Estimates for ideal, clean interfaces

Formula	Method	Remark	Work of interfacial separation [J/m²]
ThN(111)/Er(10-10) interface	ML-predicted r2SCAN+rVV10	-	3.05
ZnAl2Te4(100)/RuSe2(100) interface	ML-predicted r2SCAN+rVV10	-	0.63
WB(112)/Ca4As2O(001) interface	ML-predicted r2SCAN+rVV10	this method failed a lab check: work of separation	1.63
Pnma PtSi(100) on R-3m Bi2Se3(0001)	ML-predicted r2SCAN+rVV10	this method failed a lab check: work of separation	0.55
MgS(100)/KI(100) interface	ML-predicted r2SCAN+rVV10	-	0.27
CsBr(110)/cubic C(100) interface	ML-predicted r2SCAN+rVV10	-	0.62
P-3m1 MgCl2(0001) on Pnnm RuAs2(001)	ML-predicted r2SCAN+rVV10	-	0.36
Pt3Te4(0001)/Ag2BaSnS4(010) interface	ML-predicted r2SCAN+rVV10	this method failed a lab check: work of separation	0.34
Pt3Ge(211)/rhombohedral MoS2(0001) interface	ML-predicted r2SCAN+rVV10	this method failed a lab check: work of separation	0.99
Cu(100)/ZrW2(111) interface	ML-predicted r2SCAN+rVV10	-	4.14
Nb4O5(100)/TiRu(110) interface	ML-predicted r2SCAN+rVV10	-	3.51
Ru5Si3(110)/Si(110) interface	ML-predicted r2SCAN+rVV10	this method failed a lab check: work of separation	4.11